Approximate values: calculated results with some random noise added.

As for Cd replacing Al or Ga at the interface of Al0.25Ga0.75As grown on GaAs(001) (0.78×10¹⁴ cm⁻²), the ΔE_seg (Al0.25Ga0.75As bulk → interface) with approximate r²SCAN comes out at about 0.0 eV.
The approximate HSE06 result for the ΔE_seg (In0.25Ga0.75N bulk → interface) of Sn replacing Ga or In at the interface of In0.25Ga0.75N grown on GaN(0001) (2.85×10¹⁴ cm⁻²) is about 0.00 eV.
Checked the approximate HSE06 ΔE_seg (Si0.75Ge0.25 bulk → interface) for H as an interstitial at the interface of Si on Si0.75Ge0.25(001) (1.66×10¹⁴ per cm²) (remark: the alloy is an ordered stand-in) and got about -0.1 eV.
The predicted energy change on moving the impurity from bulk germanium to the interface for the Ge/Si0.25Ge0.75(001) heterojunction with H incorporated interstitially at the interface (1.59×10¹⁴ cm⁻²) (remark: the alloy is an ordered stand-in), using approximate HSE06, is about -0.12 eV.
